rhombohedral H2Sr in R-3m; ML-r²SCAN+rVV10 shifted to the HSE06 gap; direct absorption onset at α = 10 μm⁻¹ 4.38 eV
rhombohedral Cs4RaSe9Sn3 in R3; ML-r²SCAN+rVV10 shifted to the HSE06 gap; direct absorption onset at α = 10 μm⁻¹ 3.12 eV